{"formula": "tetragonal La2NiGaC", "sg": "I4/mmm", "xc": "ML-r2SCAN", "intraband plasma frequency [eV]": 3.73}